Learned estimates of DFT results (not first-principles results).

We ran ML-DD-RSH-CAM on a N interstitial in triclinic lanthanum tantalum niobium nitride LaTa2NbN6 in P-1, #2 (remark: further charges may be stable) and found that its ε(+1/0) − Ev is 1.36 eV.

We ran ML-r2SCAN+rVV10 with HSE06 band edges on the BaNiO3(10-10) [P6_3/mmc]/Cu2CdSiSe4(110) [Pmn2_1] heterojunction and found that its ΔEv (BaNiO3 relative to Cu2CdSiSe4) is -1.50 eV.

When orthorhombic cesium lutetium beryllium selenide CsLuBeSe3 in Cmcm, #63 is calculated with ML-r2SCAN+rVV10, the bulk modulus B0 is 32.8 GPa.

We ran ML-r2SCAN with HSE06's shift on amorphous Si–Zr–O–N (34.9 at.% Si, 2.6 at.% Zr, 37.5 at.% O and 25 at.% N) (remark: a learned potential made the glass; this method failed a lab check) and found that its estimated Tauc-plot optical bandgap is 4.11 eV.

We ran an ML model of a dielectric-dependent hybrid + spin-orbit coupling on the SrZr0.75Hf0.25O3/Ba0.5Pb0.5Hf0.75Sn0.25O3 heterojunction on Sr0.5Pb0.5HfO3(001) (remark: this method failed a lab check) and found that its ΔEv (SrZr0.75Hf0.25O3 relative to Ba0.5Pb0.5Hf0.75Sn0.25O3) is -0.76 eV.

We ran ML-r2SCAN with HSE06 band edges on the ScPt/N-terminated diamond(001) interface (remark: this method failed a lab check) and found that its Schottky barrier to the conduction band is 3.58 eV.

When a B interstitial in orthorhombic yttrium aluminum carbide YAl3C3 in Pbca, #61 is calculated with an ML model of the study of a defect (r2SCAN, against HSE06's band edges) (remark: further charges may be stable), the defect formation energy (DFE) with EF at the center of the band gap, under defect-favoring growth conditions is 2.00 eV.

When Zn3HgS4 in P-43m is calculated with ML-r2SCAN+rVV10, the isotope-pure κph at T = 300 K, averaged over directions (BTE, r2SCAN) is 4.7 W/m-K.

When substitutional Li on the Cd site in monoclinic Cd3 Cu2 Mn4 P12 Si3 in Pc, #7 is calculated with ML-r2SCAN+rVV10 with HSE06 band edges (remark: further charges may be stable), the ε(0/-1) − Ev is 0.07 eV.

When amorphous SiO2/HfO2 with a mixed-oxide dipole layer (75% Y, 25% Ce) is calculated with ML-r²SCAN (remark: a learned potential made the glass; this method failed a lab check; the HfO2 is largely crystalline), the shift in threshold voltage is -0.442 V.

When substitutional Mg on the In site in orthorhombic indium vanadate in Cmcm, #63 (under the most favorable growth conditions for the defect) is calculated with ML-r2SCAN with HSE06 band edges (remark: further charges may be stable), the formation energy for EF in the middle of the band gap is 0.62 eV.

We ran ML-r²SCAN on Sc4Co2SiTeC2 in R-3m and found that its bulk modulus B0 is 122 GPa.

When the Ca3SiO(110) [Pnma]/Cu2HgGeS4(001) [I-42m] heterojunction is calculated with ML-r2SCAN+rVV10 with HSE06 band edges, the ΔEv (Ca3SiO relative to Cu2HgGeS4) is 0.92 eV.

We ran ML-r2SCAN+rVV10 on amorphous GeSeS (atomic ratio Ge:Se:S = 27:37:36) (remark: a learned potential made the glass) and found that its formation energy E_f is -0.19 eV/atom.

We ran ML-r²SCAN on monoclinic intermetallic Ca3La4Y11In38 in P2/m, #10 and found that its bulk modulus B0 is 57 GPa.

We ran ML-HSE on substitutional Mn on the Ir site in monoclinic bismuth gallium iridium sulfide BiGaIr2S6 in P2_1/m, #11 (remark: further charges may be stable) and found that its ε(0/-1) − Ev is 0.24 eV.